Approximate values: calculated results with some random noise added.

What does approximate HSE06 with spin–orbit coupling give for the hole barrier from the first layer into the second of the In0.5625Ga0.4375As0.5P0.5/In0.6875Al0.3125As0.5625P0.4375 heterojunction, pseudomorphic on InP(001)? 0.06 eV.
Modelling the InP0.875As0.125/InP0.6875As0.3125 heterojunction, pseudomorphic on InP(001) with approximate HSE06 with spin–orbit coupling, one finds that the hole barrier from the first layer into the second is about -0.05 eV.
Question: For CdTe/Hg0.25Cd0.75Te on CdTe(001), what is the hole barrier from the first layer into the second in approximate HSE06 with spin–orbit coupling? Answer: about -0.3 eV.
With the approximate HSE06 with spin–orbit coupling functional, the hole barrier from the first layer into the second for the MgSe0.5S0.5/MgSe heterojunction, pseudomorphic on InP(001) works out to -0.4 eV.
The short answer is that the approximate HSE06 with spin–orbit coupling hole barrier from the first layer into the second for the Ga0.0625In0.9375P/Ga0.4375In0.5625As heterojunction, pseudomorphic on InP(001) is about -0.37 eV.
The approximate HSE06 with spin–orbit coupling value of the hole barrier from the first layer into the second for the Al0.375Ga0.625As0.125Sb0.875/In0.375Al0.5Ga0.125As0.5625Sb0.4375 heterojunction, pseudomorphic on GaSb(001) is about 0.12 eV.
Approximate HSE06 with spin–orbit coupling puts the hole barrier from the first layer into the second for the Ga0.5625In0.4375Sb/InSb0.625As0.375 heterojunction, pseudomorphic on InAs0.375Sb0.625(001) (remark: a layer has next to no gap) at about 0.0 eV.
If approximate HSE06 with spin–orbit coupling is used for InAs0.8125Sb0.1875/GaAs0.1875Sb0.8125 on GaSb(001), the resulting hole barrier from the first layer into the second is -0.28 eV.
The approximate HSE06 with spin–orbit coupling number for the hole barrier from the first layer into the second of the Ge0.09375Si0.90625/Ge0.3125Si0.6875 heterojunction, pseudomorphic on Si(001) is about -0.22 eV.
The hole barrier from the first layer into the second obtained with approximate HSE06 with spin–orbit coupling for In0.0625Al0.75Ga0.1875As0.5625P0.4375/In0.25Ga0.75P on GaAs(001) is -0.06 eV.
According to approximate HSE06 with spin–orbit coupling, the hole barrier from the first layer into the second for the In0.6875Al0.3125As0.3125P0.6875/In0.5Ga0.5As0.9375P0.0625 heterojunction, pseudomorphic on InP(110) equals about -0.3 eV.
Going by approximate HSE06 with spin–orbit coupling, the hole barrier from the first layer into the second for the Ge0.21875Si0.78125/Ge0.0625Si0.9375 heterojunction, pseudomorphic on Si(001) should be about 0.3 eV.
For the Hg0.25Cd0.75S0.125Se0.875/ZnTe heterojunction, pseudomorphic on ZnTe(001), approximate HSE06 with spin–orbit coupling gives the hole barrier from the first layer into the second as -0.63 eV.
Approximate HSE06 with spin–orbit coupling predicts the hole barrier from the first layer into the second for Al0.0625Ga0.9375As0.1875Sb0.8125/GaSb on GaSb(001) to be -0.1 eV.
According to approximate HSE06 with spin–orbit coupling, the hole barrier from the first layer into the second for the Ga0.25Al0.75N/AlN heterojunction, pseudomorphic on AlN(0001) (remark: this method failed a lab check: barrier for holes) equals about 0.2 eV.
System: the In0.125Ga0.875As0.125P0.875/Ga0.25In0.75P heterojunction, pseudomorphic on GaAs(001); functional: approximate HSE06 with spin–orbit coupling; hole barrier from the first layer into the second: 0.35 eV.
